Estimates, from a fitted model

For each compound: ML-estimated thermal conductivity [W/(m K)]; ML-estimated Debye θ [K]; ML-estimated Young's modulus [GPa]; ML-estimated bulk modulus [gigapascals]
LaInS3: 1.16, 277, 76, 72
CaH4CrO6: 2.20, 374, 46, 39
NaBeBS3: 3.59, 358, 49, 35
Zr5NiP3: 11.4, 406, 220, 150
Yb4FeGa12: 17.7, 281, 110, 77
Ba8AlSbSe6S6: 0.63, 203, 49, 37
Ho1.93Ni0.07O3: 6.2, 401, 180, 160
Rb5Y3PbW6O27: 1.11, 294, 90, 72
TlNd0.9La0.1Se2: 0.87, 176, 55, 38
Zn(TbS2)2: 2.33, 276, 76, 69
La2Tb2Lu2Ge6O21 (C2/m): 2.77, 394, 140, 140
Sr4Gd2GeP5: 1.28, 281, 80, 54
Ba4RuO6: 1.53, 291, 100, 90
GeS1.8Se0.2: 2.64, 224, 32, 20
Fe3P7S19: 4.44, 241, 38, 24
TmNiAs: 5.4, 319, 150, 110
SnPtS4: 11.3, 251, 74, 49
Gd0.98Sc0.02VO4: 8.0, 402, 130, 130
BaTiTe3: 0.53, 171, 43, 34
Hf6NiBi2: 11.3, 241, 160, 120
Mg2Ge0.16Si0.84: 4.27, 557, 110, 55
TlCa2(OH)7: 2.01, 360, 59, 50
Ba5Si2P6: 1.38, 257, 60, 44
Dy0.96Yb0.04FeO3: 4.44, 484, 220, 190
Mn5Si2C3: 10.3, 629, 270, 180
MgPdO3: 10.4, 537, 220, 170
Ag0.8Tl0.2SbTe2: 0.67, 170, 50, 41
VPdSb: 3.37, 231, 90, 110
Zr1.1088Hf0.0112Rh0.98P0.9: 5.7, 403, 250, 190
Ca4.3La0.7Al2Sb6: 1.14, 243, 63, 44
Tl3SbSe3: 0.318, 107, 17, 19
Cu3Sb7Si: 2.32, 233, 76, 62